ML-r2SCAN with HSE06 band edges gives Ga2AsP(110) contacted by ErSi (remark: this method failed a lab check; 4f levels left out) a Schottky barrier Φ_n of 0.95 eV.
ML-r2SCAN+rVV10 predicts that an orthorhombic ZrGe2(010)/orthorhombic Zn2SnO4(010) [spinel (110)] stack (remark: this method failed a lab check) has a work of separation W_sep of 2.94 J/m2.
ML-HSE06 gives pyrochlore Sm2Sn2O7 an optical permittivity ε_opt of 3.93.
ML-r2SCAN gives RbSr(SeO4)Cl (space group No. 14) an effective hole mass of 12.4 m₀.
ML-r2SCAN+rVV10 predicts that an orthorhombic W2C(111)/SiO2(001) [P41212] stack (remark: this method failed a lab check) has a work of separation W_sep of 2.66 J/m2.
ML-r2SCAN+U predicts that TlMnAlO5 (space group Pbam) (remark: without LO-TO splitting) has a highest phonon wavenumber at q = 0 (without LO–TO splitting) of 785 1/cm.
ML-r2SCAN predicts that amorphous aluminum silicon boron oxynitride (Al0.83Si0.11B0.06O1.376N0.12) (remark: a learned potential made the glass) has a static relative permittivity ε_r of 8.0.
ML-r2SCAN predicts that an isolated Rh solute atom in Au has a ΔH_sol (elemental solute reference) of 0.53 eV.